Rough figures, taken from calculations and perturbed at random.

The approximate PBE0 (1+/0) donor level above the valence band for the Si_Hf–Nb_Hf complex in m-hafnium(IV) oxide is about 4.33 eV.
For the orthorhombic K₂S₃ (110)/orthorhombic Au₂O₃ (100) interface, the work of separation per unit area at the approximate r2SCAN+rVV10 level of theory is 0.81 J/m^2.
We consider Sn in place of Ge or Si at the interface of Si0.75Ge0.25 on Si(110) (1.19×10¹⁴ per cm²) (remark: the alloy is an ordered stand-in), for which the approximate r²SCAN E(impurity in Si₀.₇₅Ge₀.₂₅) − E(impurity in Si) is 0.0 eV.
In the approximate HSE description of Pb in place of Ge or Si at the interface of Ge on Si0.25Ge0.75(001) (1.59×10¹⁴ per cm²) (remark: the alloy is an ordered stand-in), the E(Ge site, 2nd atomic layer of Ge) − E(main interface site) is 0.03 eV.
This section concerns In in place of Ge or Si at the interface of Si0.5Ge0.5 on Si(111) (1.95×10¹⁴ per cm²) (remark: the alloy is an ordered stand-in), whose interface segregation energy E_seg with respect to bulk Si in approximate HSE is about -0.25 eV.
[approximate r2SCAN+rVV10 with HSE06 band edges] The Ev(MoS₂) - Ev(Mo₀.₂₅W₀.₇₅Te₂) for Mo0.25W0.75Te2 on MoS2 (remark: this method failed a lab check: barrier for holes) is about -1.5 eV.
Next is interfacial As-site P in the Al₀.₅Ga₀.₅As/GaAs(001) heterostructure (1.56×10¹⁴ per cm²), where approximate HSE puts the partitioning energy (bulk Al₀.₅Ga₀.₅As minus bulk GaAs) at -0.2 eV.
The table lists the approximate r2SCAN+rVV10 with HSE06 band edges Ec(TaRuSb) - Ec(Sr₂TiO₄) for half-Heusler TaRuSb (100) deposited on tetragonal Sr₂TiO₄ (001) as about -0.3 eV.
If approximate r2SCAN with HSE06 band edges is used for Pt on 4H-SiC(000-1) (remark: this method failed its lab check), the resulting n-type SBH is 1.12 eV.
For the Mg-on-Ga or Mg-on-In substitutional defect at the interface of In₀.₂₅Ga₀.₇₅As on (001) GaAs (1.56×10¹⁴ per cm²), the segregation energy from bulk GaAs at the approximate HSE level of theory is about -0.20 eV.
Going by approximate HSE, the energy barrier for three-dimensional migration for Cl diffusing interstitially in rocksalt magnesium monoxide (Fm-3m, 1+ charge state) should be 2.1 eV.
Note on the junction between β-In₀.₂₅Ga₁.₇₅O₃ and β-Al₁.₂₅In₀.₅Ga₀.₂₅O₃ grown on β-Ga₂O₃(010) (remark: this method failed a lab check: barrier for holes): Ev(β-In₀.₂₅Ga₁.₇₅O₃) - Ev(β-Al₁.₂₅In₀.₅Ga₀.₂₅O₃) with approximate dielectric-dependent hybrid + SOC is about 0.13 eV.
